README: all listed values are machine-learned estimates of what the stated method would give and should not be cited as calculations or measurements. Some random noise has been added.

For a system consisting of arsenic on the Si sublattice at the plane of contact between Zr (hcp) and Si(111) (remark: an idealized interface), the surrogate r2SCAN meta-GGA best-site segregation energy is -1.14 eV.
Next is the Nb(110)/B-ended Ta2B(001) boundary decorated with 1.00 ML of carbon (remark: this method has passed no lab check, and failed one on pairs that react), where surrogate r2SCAN+rVV10 puts the relaxed work of adhesion at about 3.84 J/m².
At the surrogate r2SCAN+rVV10 level, the work of adhesion (energy per area to part the interface into relaxed surfaces, leaving the impurity where the energy is lower) for the Bi(0001)/NiGe(011) boundary decorated with 4.2 atoms/nm² of sulfur (remark: this method has passed no lab check, and failed one on pairs that react) is 0.74 J/m².
For the B–Nb complex (B_Si–Nb_Si) in zinc-blende SiGe (chemically ordered alloy), the surrogate HSE06 hybrid DFT binding energy (positive if they attract) (between neutral defects) is 1.2 eV.
Applied to the Nb–W complex (Nb_Si–W_Si) in zinc-blende SiGe (F-43m, an ordered alloy), surrogate HSE06 hybrid DFT gives the binding energy (neutral pair from neutral constituents, energy cost of separating the pair) as about 1.7 eV.
The Eb (neutral pair from neutral constituents, energy released on pairing) that surrogate HSE06 hybrid DFT assigns to the As–N complex (As_Si–N_Ge) in zinc-blende SiGe (ordered alloy) is about 2.0 eV.
With exchange and correlation described by surrogate r2SCAN meta-GGA, the best-site segregation energy (interface minus semiconductor interior) for an interface between WSi2 and Ge(110) containing the hydrogen interstitial (remark: an idealized interface) is -1.0 eV.
In the surrogate r2SCAN meta-GGA description of a substitutional zinc atom at the interface that SiGe(100) forms with ZrIr2 (relaxed from COD 1522490) (remark: an idealized interface), the segregation energy is -1.7 eV.
Surrogate HSE06 hybrid DFT predicts the association energy for neutral defects (energy cost of separating the pair) for the Be-P pair (BeGe–PGe) in zincblende SiGe (an ordered alloy) to be about 1.4 eV.
Turning to tin on the Si sublattice at the plane of contact between V3Ge and SiGe(110) (remark: an idealized interface), the surrogate r2SCAN meta-GGA segregation energy amounts to -0.2 eV.
Turning to W-ended W2B(001) coated with Bi(0001), with magnesium at 0.86 monolayer coverage at the boundary (remark: not checked against measurements), the surrogate r2SCAN meta-GGA relaxed interfacial work of separation amounts to 1.60 J/m².
Result for the defect in Ge made by adding one boron atom in an interstitial position to a vacancy with one C on neighbouring lattice sites, surrogate HSE06 hybrid DFT level, capture energy (drop in energy on adding one neutral interstitial to the neutral cluster): about 5.6 eV.
